Estimates for ideal, clean interfaces

Q: What does surrogate r2SCAN+rVV10 give for hexagonal Re (0001) on top of cubic ScPt (111)?
A: The work per unit area to separate the interface into two free surfaces is 3.44 J/m².

Q: What does surrogate r2SCAN+rVV10 give for face-centered cubic Pb (100) on top of orthorhombic CdP₂ (010) (remark: this method failed a lab check: work of separation)?
A: The work per unit area to separate the interface into two free surfaces is 0.65 J/m².

Task: estimate the surrogate r2SCAN+rVV10 result for orthorhombic Cr₃C₂ (001) on top of cubic Cu₃NbSe₄ (100) (remark: this method failed a lab check: work of separation).
Answer: work per unit area to separate the interface into two free surfaces 1.81 J/m²

Q: What does surrogate r2SCAN+rVV10 give for P63/mmc AlTi4N3(0001) on Fm-3m Rb2PtCl6(111) (remark: this method failed a lab check: work of separation)?
A: The work per unit area to separate the interface into two free surfaces is 1.89 J/m².

Task: estimate the surrogate r2SCAN+rVV10 result for B2 LiTl (110) on top of hexagonal MoN (101̄0).
Answer: work per unit area to separate the interface into two free surfaces 1.65 J/m²

Task: estimate the surrogate r2SCAN+rVV10 result for hexagonal MnSb (101̄0) on top of pyrochlore Gd₂Ti₂O₇ (110) (remark: this method failed a lab check: work of separation).
Answer: work per unit area to separate the interface into two free surfaces 0.56 J/m²

Q: What does surrogate r2SCAN+rVV10 give for tetragonal Pt₃Ge (101) on top of tetragonal CuAl₂ (211)?
A: The work per unit area to separate the interface into two free surfaces is 3.59 J/m².

Task: estimate the surrogate r2SCAN+rVV10 result for B1 MgO (100) on top of cubic SrZrO₃ (100).
Answer: work per unit area to separate the interface into two free surfaces 1.94 J/m²

Task: estimate the surrogate r2SCAN+rVV10 result for γ-Ni (111) on top of orthorhombic HfSi₂ (010).
Answer: work per unit area to separate the interface into two free surfaces 4.76 J/m²

Q: What does surrogate r2SCAN+rVV10 give for P6/mmm MgB2(10-11) on Pnnm RuP2(001) (remark: this method failed a lab check: work of separation)?
A: The work per unit area to separate the interface into two free surfaces is 2.45 J/m².

Q: What does surrogate r2SCAN+rVV10 give for full-Heusler Co₂FeAl (100) on top of tetragonal YSi₂ (001)?
A: The work per unit area to separate the interface into two free surfaces is 5.45 J/m².

Task: estimate the surrogate r2SCAN+rVV10 result for trigonal Zr₅Te₆ (112̄0) on top of B3 BeTe (110) (remark: this method failed a lab check: work of separation).
Answer: work per unit area to separate the interface into two free surfaces 0.59 J/m²

Task: estimate the surrogate r2SCAN+rVV10 result for cubic Co₂MnSi (110) on top of L12 ScRh₃ (100).
Answer: work per unit area to separate the interface into two free surfaces 4.5 J/m²

Q: What does surrogate r2SCAN+rVV10 give for cubic RuAl (100) on top of SiC (110) (F4̄3m) (remark: this method failed a lab check: work of separation)?
A: The work per unit area to separate the interface into two free surfaces is 5.11 J/m².

Q: What does surrogate r2SCAN+rVV10 give for monoclinic Ga₂O₃ (100) on top of orthorhombic Sr₂Nb₂O₇ (010)?
A: The work per unit area to separate the interface into two free surfaces is 0.81 J/m².

Task: estimate the surrogate r2SCAN+rVV10 result for rhombohedral PtTe (0001) on top of orthorhombic ScGe (001).
Answer: work per unit area to separate the interface into two free surfaces 1.06 J/m²